Estimates, from a fitted model

Each compound, then its ML-estimated thermal conductivity k [W/(cm K)]
V2NiSe5 0.021
GdSbSe₂O 0.015
CuGe₂Br₆ 0.009
SnS1.25O0.75 0.049
SmTl₃Ge₂S₇ 0.0052
Hf5Ga6 0.13
BaClSnBiS₃ 0.0053
CoTe₂Ag (R3m) 0.11
ZnCd₃In₆Bi₄Se₁₉ 0.0058
sodium cadmium phosphide (NaCdP) 0.024
Ba₅MnTe₄S₂ 0.009
beryllium aluminum chromium oxide (BeAl₁.₉₈Cr₀.₀₂O₄) 0.29
strontium indium gallium sulfide (SrInGaS₄) 0.014
copper rhodium tin sulfide (CuRh₁.₃₃Sn₀.₆₇S₄) 0.026
Ca₂Sb₂Zn₂O 0.017
Mn5Eu2Ti2Ga2O15 0.027